The numbers that follow are not calculations or measurements: all are machine-learned estimates of what the specified method would give. Some random noise has been added.

For reference, the surrogate HSE06 neutral-pair binding energy (positive when the pair is more stable than its separate neutral parts) for a single Se atom replacing Ge next to substitutional Mn on the Si site in SiGe (F-43m) is 2.23 eV.
In this work, the neutral-pair binding energy for one Zr atom in an interstitial position and O on a host lattice site side by side in Si (Fd-3m) at the surrogate HSE06 level is about 2.5 eV.
[surrogate r2SCAN+rVV10] The relaxed separation work for the interface between In(101) and anti-anatase-type Mo2N(100) containing 8.9 B atoms per square nanometre (remark: this method has passed no lab check, and failed one on pairs that react) is about 1.26 J/m2.
We report the surrogate r2SCAN segregation energy (final minus initial energy as the dopant leaves the semiconductor interior for the best interface site) for ZrSi2 on Ge(110) with an interstitial Fe atom at the interface (remark: an idealized interface) as -4.09 eV.
The entry for an extra Nb atom between lattice sites trapped at a vacant C site in 3C-SiC records the surrogate HSE06 pairing energy (isolated neutral defects minus neutral pair, positive if bound) as 4.2 eV.
The surrogate r2SCAN prediction for the interfacial work of separation of the Cu(111)/LiF(110) (rock salt structure) interface after the addition of a sheet density of 8.1e14 S atoms per cm² (remark: not checked against measurements) is 0.2 J/m2.
Note that the surrogate r2SCAN separation energy per unit area (after relaxation, impurity kept on the side that minimizes the energy) for the Ga(010)/MgF2(100) (rutile structure) interface after the addition of 2.7e14 H atoms per square centimetre (remark: not checked against measurements) is 0.03 J/m2.
Surrogate r2SCAN puts the best-site segregation energy (interface minus semiconductor interior) for an extra Mn atom between lattice sites located at the Si(001)/CaAl2 (relaxed from COD 1010450) boundary (remark: an idealized interface) at -1.3 eV.
With the surrogate HSE06 functional, the neutral-pair binding energy for the nearest-neighbour configuration of Bi substituting for O and Si on the O sublattice in SnO2 works out to -1.63 eV.
For a system consisting of an interstitial Pt atom in the interfacial region of amorphous Tb2O3/Si(001) (remark: an idealized interface; a learned potential made the glass), the surrogate r2SCAN dopant segregation energy is about -2.07 eV.
